Machine-learning estimates, not calculations

[ML-HSE06 hybrid DFT] cubic BN, pair made of a substitutional Li impurity at the B site and a substitutional Fe impurity at the B site: binding energy (isolated defects minus complex) for Fe_B[0] + Li_B[-1] ⇌ (Fe_B–Li_B)[-1] = 1.36 eV
[ML-predicted HSE06 hybrid DFT] w-AlN, pair made of a substitutional P impurity at the N site and a substitutional P impurity at the Al site: binding energy (isolated defects minus complex) for P_Al[0] + P_N[0] ⇌ (P_Al–P_N)[0] = 1.29 eV
[ML-estimated HSE06 hybrid DFT] C (Fd-3m), pair made of F in an interstitial position and Cr in an interstitial position (remark: shallow levels aren't counted): (+1/0) CTL above the VBM = 2.71 eV
[ML-predicted HSE06 hybrid DFT] YOF (R-3m), W diffusing interstitially, rhombohedral, q = +4: migration barrier = 2.27 eV